1. Mg12Se2S21 in P3, trigonal, at a temperature of 300 K: ML-r2SCAN median speed of heat-carrying phonons 2.96 km/s
2. rubidium bismuth bromide Rb3BiBr6 in P-1, triclinic: ML-r2SCAN+SOC conduction-band spin-splitting coefficient α 0.0000 eV Å